Properties predicted by machine learning (not calculations).

compound; symmetry; system; functional; remark; result
monolayer TiS3 on TaSe2; -; -; ML-r2SCAN+rVV10 with HSE06 band edges; this method failed a lab check; electron injection barrier 0.79 eV
P₂SeS₂; Pnma, orthorhombic; -; ML-GW (G0W0@r2SCAN); -; estimated VBM–CBM gap 1.93 eV
Pnnm CaBr2(010) on R-3c Al2O3(01-12); -; -; ML-r2SCAN+rVV10 with HSE06 band edges; -; valence band discontinuity ΔEv (positive if higher in the film) 1.44 eV
crystalline Ru3Hf on amorphous ZrO2 with 4.5 O/nm² between them; -; -; ML-DFT-r2SCAN; "a learned potential made the glass; this method failed a lab check"; WF_eff 4.26 eV
amorphous In30S70; -; -; ML-r2SCAN+rVV10; a learned potential made the glass; formation energy relative to the pure elements -0.45 eV/atom
Cmce Ga(111) on P4/nmm Bi2OS2(001); -; -; ML-r2SCAN+rVV10 with HSE06 band edges; this method failed a lab check; electron injection barrier -0.41 eV
Na₃Ca₃AlP₄; P6₃mc, hexagonal; Mg-on-Al substitution; an ML model of the study of a defect (r2SCAN, against HSE06's band edges); further charges may be stable; energy of formation of the defect with the Fermi energy at the gap centre, in the growth limit that favours it 0.21 eV
amorphous gallium titanium oxide (Ti/(Ga+Ti) = 0.29); -; -; ML-r2SCAN+rVV10; a learned potential made the glass; modulus of elasticity in tension 112 GPa
amorphous tantalum aluminum yttrium oxide (Al/(Ta+Al+Y) = 0.29, Y/(Ta+Al+Y) = 0.04); -; -; ML-DFT-r2SCAN; a learned potential made the glass; energy of formation (E_form) -2.99 eV/atom
Hg₀.₃₁₂₅Cd₀.₆₈₇₅S₀.₈₇₅Se₀.₁₂₅/InₓAl₁₋ₓSb (x = 0.375) heterojunction, (001) orientation, at the in-plane lattice constant of InP; -; -; ML-HSE06 with spin–orbit coupling; this method failed a lab check; valence band discontinuity ΔEv (positive if higher in the first layer) -1.67 eV
amorphous Se-W-Al (20 at.% W and 14 at.% Al, balance Se); -; -; ML-r2SCAN+rVV10; a learned potential made the glass; mass density 5.64 g/cm³
Fe(110) deposited on In₂O₃(110) (bixbyite structure); -; -; ML-r2SCAN+rVV10 with HSE06 band edges; -; electron injection barrier -0.45 eV
Zn4Mg3Ag3; P21/m; -; ML-DFT-r2SCAN; -; enthalpy of formation -0.08 eV/atom
Y₄ScN₅; I4/m, tetragonal; (101) face; ML-RPBE; -; S adsorption energy (RPBE) -1.27 eV
Tb5Mg3In4Rh20W3; P-3m1; -; ML-DFT-r2SCAN; 4f levels left out; estimated VBM–CBM gap 0.00 eV
CuAsO₄; C2/m, monoclinic; F-on-O substitution; ML-DFT-HSE06; further charges may be stable; (+/0) donor level above the valence band 0.98 eV
AgIn₈Bi₂; C2/m, monoclinic; Ag–Bi exchange defect, charge: 0; ML-DFT-r2SCAN; -; E_f (close antisite pair) 0.25 eV
ScIr₂/CdZnTe₂(001); -; -; ML-r2SCAN with HSE06 band edges; this method failed a lab check; electron injection barrier 0.58 eV
AlTaO4; Cmcm; -; ML-r2SCAN+U; -; estimated VBM–CBM gap 4.19 eV
BiAsSe₃; R3m, rhombohedral; -; ML-DFT-r2SCAN; -; enthalpy of formation -0.21 eV/atom
Tl₂YGaCl₆; R3̄, rhombohedral; -; ML-r2SCAN+rVV10; -; enthalpy of formation -1.72 eV/atom
a-ZrO₂–Re₃Mo interface; -; -; ML-DFT-r2SCAN; a learned potential made the glass; work per unit area to separate the interface without relaxation 2.98 J m⁻²
AcMgIO₆; P312, trigonal; (112̄0) face, from the bulk band edges; ML-DFT-HSE06; -; ionization potential (IP) 8.37 eV
Hf2B2AlC3; P63/mmc; neutral Al vacancy, Al-rich; ML-DFT-r2SCAN; -; E_form 0.66 eV